# ML estimates for known or invented materials (not first-principles results)

| formula | symmetry | system | functional | remark | result |
|---|---|---|---|---|---|
| YUGe2N5 | R3c, no. 161 | 300 K | ML-r2SCAN | - | phonon thermal conductivity of the isotopically pure crystal 9.6 W m⁻¹ K⁻¹ |
| Cu3GeO4 | Cm | (001) surface | ML-r2SCAN | - | surface energy σ 0.51 J/m2 |
| AsOBr | P212121, no. 19 | (001)-oriented surface | ML-r2SCAN+rVV10 | - | surface energy σ 0.14 J/m2 |
| In2Te | R-3m, no. 166 | - | ML-r2SCAN+rVV10 | - | G 14.4 GPa |
| RaZn2O3 | Immm | Zn vacancy, in the growth that favours it most | ML-r2SCAN with HSE06 band edges | further charges may be stable | energy of defect formation with the Fermi level at the gap centre 0.82 eV |
| InGa2CrS6 | C2/c, no. 15 | neutral V_S, S-rich chemical potentials | ML-r2SCAN+rVV10 | - | defect formation energy 2.43 eV |
| ZnxCd1−xSe (x = 0.5)/InxAl1−xAs (x = 0.5625) interface, coherently strained to (001)-oriented InP | - | - | ML-HSE06 + spin-orbit coupling | this method failed a lab check | hole barrier from Zn0.5Cd0.5Se into In0.5625Al0.4375As -0.64 eV |
| La8InGa16CuGe7 | Cmmm, no. 65 | - | ML-r2SCAN | - | E_form -0.60 eV per atom |
| NaLaHf2O6 | Pmn21, no. 31 | - | ML-r2SCAN | - | predicted band gap E_g 4.90 eV |
| Mo(110) on top of B2O3(01−11) | - | - | ML-r2SCAN+rVV10 with HSE06 band edges | - | n-type Schottky barrier 3.25 eV |
| 54HfO2·40.2TiO2·5.8Ta2O5 glass | - | - | ML-r2SCAN with HSE06's shift | a learned potential made the glass; this method failed a lab check | predicted Tauc bandgap E_g 4.26 eV |
| ML PtSe2 supported on ZrTe2 | - | - | ML-r2SCAN+rVV10 with HSE06 band edges | this method failed a lab check | n-type Schottky barrier 0.90 eV |
| P(010) [Cmce] covered by Zn(0001) [P63/mmc] | - | - | ML-r2SCAN+rVV10 | this method failed a lab check | ideal work of separation 0.55 J/m2 |
| Sn3Te4 | P212121, no. 19 | - | ML-HSE06 | - | predicted band gap E_g 0.13 eV |
| Al0.65Sr0.35O0.852N0.315 glass | - | - | ML-r2SCAN+rVV10 | a learned potential made the glass | E-modulus 104 GPa |
| Ba-doped Al at 800 K | - | - | ML-r2SCAN | - | Gibbs energy of GB segregation -2.21 eV |